Approximate values from a learned model for possibly hypothetical materials (not simulated directly)

ML-r2SCAN with HSE06 band edges run on Si(110)–Pt7Cu interface (remark: this method failed a lab check) finished: barrier height Φ_Bn = 0.64 eV
ML-r²SCAN run on monoclinic KSbO2 (100) in P2_1, #4 finished: surface energy γ = 0.22 J/m²